Estimated by a model fitted to DFT

P-3m1 Ag2F(01-11) on R-3m RbLuSe2(10-14) / ML-r²SCAN+rVV10 (remark: this method failed a lab check: work of separation) / work of separation: 0.94 J/m²
MgCu₂ (100)/YPt₂ (100) stack / ML-r²SCAN+rVV10 / work of separation: 2.69 J/m²
Ru-terminated RuSi (111) with a V (110) overlayer / ML-r²SCAN+rVV10 (remark: this method has passed no lab check, and failed one on pairs that react) / work of separation: 4.88 J/m²
cubic TaN (100)/PdSb₂ (100) stack / ML-r²SCAN+rVV10 / work of separation: 1.21 J/m²
cubic NbN (100)/hexagonal La (0001) stack / ML-r²SCAN+rVV10 / work of separation: 2.35 J/m²
TaNi₃ (001)/ThTe (110) stack / ML-r²SCAN+rVV10 / work of separation: 2.94 J/m²
NbRh₃ (100)/Pd₄Se (100) stack / ML-r²SCAN+rVV10 / work of separation: 5.11 J/m²
AlN (101̄0)/Cu₂MgSiSe₄ (110) stack / ML-r²SCAN+rVV10 / work of separation: 0.82 J/m²
MoSi₂ (101)/Al (100) stack / ML-r²SCAN+rVV10 / work of separation: 2.52 J/m²
MgTe₂O₅ (110)/BaSnO₃ (110) stack / ML-r²SCAN+rVV10 / work of separation: 1.26 J/m²
P21/c LaTaO4(001) on Cmcm La3TaO7(001) / ML-r²SCAN+rVV10 / work of separation: 1.83 J/m²
BaPd (111)/TiSe₂ (0001) stack / ML-r²SCAN+rVV10 / work of separation: 1.27 J/m²
InTe (110)/In₄Te₃ (010) stack / ML-r²SCAN+rVV10 (remark: this method failed a lab check: work of separation) / work of separation: 0.43 J/m²
cubic CdS (100)/Ba₂PbO₄ (001) stack / ML-r²SCAN+rVV10 / work of separation: 0.84 J/m²
ScPd₃ (100)/Bi₂Te₃ (0001) stack / ML-r²SCAN+rVV10 (remark: this method failed a lab check: work of separation) / work of separation: 1.53 J/m²
Ru₄Si₃ (010)/CrB (021) stack / ML-r²SCAN+rVV10 / work of separation: 4.99 J/m²
Pm-3m TbMg(100) on Fm-3m MnS(100) / ML-r²SCAN+rVV10 (remark: this method failed a lab check: work of separation) / work of separation: 2.14 J/m²
ZrTe (101̄0)/CoGe₂ (110) stack / ML-r²SCAN+rVV10 / work of separation: 1.08 J/m²
CrB₄ (001)/NbB₂ (0001) stack / ML-r²SCAN+rVV10 / work of separation: 5.26 J/m²
BAs (110)/MgSe₂ (110) stack / ML-r²SCAN+rVV10 / work of separation: 0.77 J/m²
Sb (0001)/Pt (110) stack / ML-r²SCAN+rVV10 / work of separation: 2.61 J/m²
YCu₅ (0001)/SnS (100) stack / ML-r²SCAN+rVV10 (remark: this method failed a lab check: work of separation) / work of separation: 1.45 J/m²
Pm-3m LaCd(110) on Fm-3m Rb2Se(110) / ML-r²SCAN+rVV10 (remark: this method failed a lab check: work of separation) / work of separation: 0.87 J/m²
SrZnF₄ (001)/LiF (100) stack / ML-r²SCAN+rVV10 / work of separation: 0.59 J/m²